Machine-learning estimates, not calculations

Crystal & Symmetry & System & Theory & Result \\
\hline
InGaAs2 & P-4m2 & F migration by the interstitial mechanism, ordered zinc-blende, charge +1 & ML-r2SCAN & migration barrier 0.95 eV \\
HfO2 & - & As_Hf–V_Hf pair [-3], polar orthorhombic & surrogate HSE06 & activation energy for migration 2.59 eV \\
Al2O3 & - & Ta atom at an interstitial site in charge state +3, θ-phase & ML-HSE06 & activation energy for migration 1.75 eV \\
HfSiO4 & I41/amd & Se atom at an interstitial site in charge state 0, zircon-type & ML-r2SCAN & migration enthalpy 0.41 eV \\
Ag & Fm-3m & vacancy-mediated Re diffusion, fcc, on Ag's site, paired with a vacancy of Ag & ML-r2SCAN & migration energy 1.05 eV \\
CaF2 & Fm-3m & vacancy-mediated Zr diffusion, fluorite-type, on Ca's site, paired with a vacancy of Ca, charge 0 & ML-r2SCAN & migration barrier 2.7 eV \\
TiO2 & - & Ta atom at an interstitial site, q = +5, rutile & ML-estimated HSE06 & energy barrier for diffusion (excluding formation) 1.4 eV \\
rutile SnO2 & - & +2 state of Ge interstitial & surrogate r2SCAN & activation energy for migration 1.09 eV \\